Surrogate-model predictions

| Compound | Space group | Case | Functional | Result |
|---|---|---|---|---|
| bulk 2H-WSe2 | - | extra, interstitial lithium atom beside tin at a tungsten site | ML-HSE06 | binding energy of the pair in charge state 0 0.44 eV |
| monoclinic Ga2O3 | - | interstitial Co next to interstitial Ga | surrogate HSE06 | binding energy (positive if they attract) (between neutral defects) 0.18 eV |
| α-Al2O3 | - | Fe_Al-Co_i complex | surrogate HSE06 | charge-conserving binding energy for Fe_Al(0) + Co_i(+2) → Fe_Al–Co_i(+2) 0.33 eV |
| zinc-blende SiGe | - | complex of Sn substituting for Si and an interstitial Cu atom at nearest-neighbour separation, an ordered alloy | ML-predicted HSE06 | neutral binding energy 0.11 eV |
| wurtzite ZnO | - | nearest-neighbor pair of a Fe_i interstitial and an extra, interstitial Be atom | ML-predicted HSE06 | fixed-charge binding energy for Be_i(+2) + Fe_i(0) + e⁻ → Be_i–Fe_i(+1) 0.2 eV |
| wurtzite AlN | - | Ga-on-N substitution paired with the H interstitial at nearest-neighbour distance | estimated HSE06 | binding energy (positive if they attract) (Fermi level at the valence band's top) -1.14 eV |
| zinc-blende GaSb | - | complex of Ag in place of one Ga atom and a Ga_Sb substitution | ML-estimated HSE06 | Fermi-level-dependent binding energy at the valence band's top 0.8 eV |
| zinc-blende AlAs | F-43m | Lu at an Al site beside As replacing an Al atom | ML-predicted HSE06 | binding energy (positive if they attract) (As_Al(0) + Lu_Al(0) → As_Al–Lu_Al(0)) 0.19 eV |
| monoclinic HfO2 | - | K on Hf's site next to interstitial Cu | estimated HSE06 | binding energy (positive if they attract) (K_Hf(-2) + Cu_i(+2) → K_Hf–Cu_i(0)) 1.56 eV |
| hexagonal La2O3 | - | vacancy on the O site beside Nb replacing a La atom | estimated HSE06 | binding energy (positive if they attract) (Nb_La(0) + v_O(+1) → Nb_La–v_O(+1)) 0.43 eV |
| Hf0.5Zr0.5O2 in hafnia's polar orthorhombic form, with Hf and Zr in alternate (001) planes | - | As_Zr-Mg_Hf complex | surrogate HSE06 | association energy for As_Zr(-1) + Mg_Hf(-2) → As_Zr–Mg_Hf(-3) 0.04 eV |
| 2H-WS2 | P63/mmc | P substituting for W and the N_i defect on neighbouring sites | ML-predicted HSE06 | complex binding energy for total charge -1 0.53 eV |
| ZnTe | F-43m | Te vacancy immediately neighbouring Ga substituting for Zn | ML-HSE06 | binding energy (positive if they attract) (Ga_Zn(+1) + v_Te(0) → Ga_Zn–v_Te(+1)) 0.54 eV |
| α-SnO | P4/nmm | Cl on O's site next to La on Sn's site | estimated HSE06 | binding energy evaluated at the conduction band's bottom 0.38 eV |
| diamond-cubic Ge | Fd-3m | one Li atom in an interstitial position directly beside the N-on-Ge substitution | surrogate HSE06 | binding energy with the Fermi level at the valence band's top 0.3 eV |
| rutile GeO2 | - | C on Ge's site next to a vacancy of Ge | ML-predicted HSE06 | fixed-charge binding energy (q = 0) 1.11 eV |
| zinc-blende GaAs | - | nearest-neighbor pair of a C_i interstitial and Ca replacing a Ga atom | surrogate HSE06 | binding energy (positive if they attract) (Ca_Ga(-1) + C_i(+1) → Ca_Ga–C_i(0)) 0.77 eV |
| tetragonal SrTiO3 | - | La_Sr substitutional defect and S at a site normally held by O on neighbouring sites | ML-HSE06 | defect-pair binding energy for La_Sr(+1) + S_O(+6) → La_Sr–S_O(+7) -0.27 eV |
| beta-SiC | - | P on Si's site next to a vacancy of C | estimated HSE06 | fixed-charge binding energy for P_Si(+1) + v_C(+1) → P_Si–v_C(+2) 0.28 eV |
| bulk 2H-MoS2 | - | Ag on Mo's site next to B on Mo's site | surrogate HSE06 | binding energy (positive if they attract) (Fermi level at mid-gap) 0.6 eV |
| InGaZnO4 | P2/m | nearest-neighbor pair of an O atom at an interstitial site and a Zn vacancy, an ordered alloy | ML-estimated HSE06 | binding energy (positive if they attract) (Fermi level at the valence band's top) 1.61 eV |
| rutile SnO2 | - | Al_Sn-As_O pair | surrogate HSE06 | stabilization energy of the pair in Al_Sn(0) + As_O(+5) → Al_Sn–As_O(+5) 2.84 eV |
| monoclinic ZrO2 | - | vacancy on the Zr sublattice in the first coordination shell of Ca at a site normally held by Zr | ML-predicted HSE06 | binding energy for E_F pinned at mid-gap -0.92 eV |
| zinc-blende InP | - | Mg_In-Mn_i complex | ML-predicted HSE06 | equilibrium binding energy at the conduction band's bottom 0.25 eV |